Surrogate-model predictions for possibly hypothetical materials:

[ML-r²SCAN+rVV10] amorphous Ge43As34Ti23 (remark: a learned potential made the glass): formation energy = -0.16 eV/atom
[ML-r²SCAN+rVV10] amorphous La38Sc22Hf21Al19 oxide (remark: a learned potential made the glass): formation energy = -3.68 eV/atom
[ML-r²SCAN+rVV10] amorphous B48C18H18Si16 at 2.332 g/cm³ (remark: a learned potential made the glass): formation energy = 0.21 eV/atom
[ML-r²SCAN+rVV10] amorphous Se48Ge28Si24 oxide (remark: a learned potential made the glass): formation energy = -1.70 eV/atom
[ML-r²SCAN+rVV10] Al2O3–P2O5–SiO2 glass (37.1 mol% Al2O3, 24.2 mol% P2O5, 38.7 mol% SiO2) (remark: a learned potential made the glass): formation energy = -2.88 eV/atom
[ML-r2SCAN] amorphous Mo41Ni42B17 (remark: a learned potential made the glass): formation energy = 0.03 eV/atom
[ML-r²SCAN+rVV10] Ga2O3–HfO2 glass (56.2 mol% Ga2O3, 43.8 mol% HfO2) (remark: a learned potential made the glass): formation energy = -2.53 eV/atom
[ML-r²SCAN+rVV10] Ga2O3–SnO2–Nb2O5 glass (32.6 mol% Ga2O3, 58.2 mol% SnO2, 9.2 mol% Nb2O5) (remark: a learned potential made the glass): formation energy = -2.01 eV/atom